Estimated by a model fitted to DFT

compound	functional	ideal work of separation [J/m^2]
hexagonal Nb3S4(10-10)/hexagonal AuSn(10-10) junction	ML-predicted r2SCAN+rVV10	1.39
orthorhombic AlInN2(110) [wurtzite (10-10)]/trigonal SnSe2(0001) junction	ML-predicted r2SCAN+rVV10	0.55